Estimated by a model fitted to DFT

cubic V3Sn (111) deposited on tetragonal Ba2PbO4 (112) by estimated r2SCAN+rVV10 (remark: this method failed a lab check: work of separation) -> work of separation 3.4 J/m²